Estimates, from a fitted model

For each compound: ML-estimated band gap [eV]; ML-estimated average atomic volume [Å^3]; ML-estimated thermal conductivity κ [W/(m K)]; ML-estimated Hill shear modulus [GPa]; ML-estimated Young's modulus [GPa]
barium europium selenide Ba0.75Eu0.25Se = 2.28 34 1.9 23.6 60
KPSe4Pb = 1.92 29 0.63 9.5 23.8
lithium gadolinium selenide LiGdSe2 = 2.68 24 1.8 25.2 61
GeO0.8Se0.2 = 1.94 17.7 2.1 24.0 58
As5 Hf2 Rb3 S18 = 2.24 26 0.9 11.4 28.3
AlP0.69Sb0.31 = 1.86 23 18 42.2 105
Al3 H12 Pr1 = 3.90 10.8 4.3 25.6 61
BiI0.51Br0.49 = 0.14 36 0.66 7.7 20.3
CrO1.94S0.06 = 1.13 9.5 9 97 247
Al0.9Ga0.1As = 2.25 23 22 42.5 105
Al6 Ba5 Cd1 Se15 = 3.21 29 0.62 16.9 42.9
strontium copper mercury fluoride Sr2CuHg2F8 = 3.10 15.5 0.9 21.9 58
Ag2 Bi2 Cl8 Fe2 Te3 (space group #190) = 1.41 27 0.45 10.7 28.1
europium terbium silver selenide EuTbAgSe3 = 1.72 25 1.0 26.0 66
K2Rb0.02Cd0.98Au4S4 = 2.51 25 0.71 9.6 25.1
zinc nickel titanium oxide Zn0.4Ni0.6TiO3 = 2.67 10.3 2.8 77 213
PbTe0.5Se0.007O0.343S0.15 = 0.68 28 0.65 19.4 49.2
GeSb = 0.63 26 18 23.7 59
Be2 Ca1 F1 Fe2 K1 O6 (space group #163) = 2.47 12.0 3.5 46.5 122
Ca1.4Sr0.6N3 = 1.25 15.6 3.1 36.0 91
BiOBr0.87I0.13 = 2.21 21 0.9 21.7 54
Be1 Bi2 In2 Na2 S8 = 1.80 23 0.78 20.2 51
Cs1.8Ag0.2ZnSnS4 (space group I-4) = 2.68 30 0.67 11.8 30.4
KCa2Nb2.8Ta0.2O10 = 3.54 13.8 1.8 54 139